Estimates, from a fitted model

ML-estimated static dielectric constant:
RuGeO4 is 17.7
SeF6 is 3.59
ZnAlGeO4(OH) is 7.7
YSrO3 is 19.9
Mg5Nb2Sb2O15 is 14.4
NaSb0.7Nb0.3O3 is 15.3
tetragonal Sr0.1Ba1.82Nd0.04Ce0.04MgGe2O7 (No. 113) is 8.8
BaNaEuSn3O9 is 18.7
SrZrSi3O9 is 8.0
Ba2Cu(ClO)2 is 9.5
Na0.96K0.04F is 5.2
NaMg4As2.2Sb0.8O12 is 8.6
Cu3CoS4O12 is 7.2
PbSn0.7Ti0.3O3 is 328
NaBC is 13.4
Mg2ZnGe2O7 is 8.6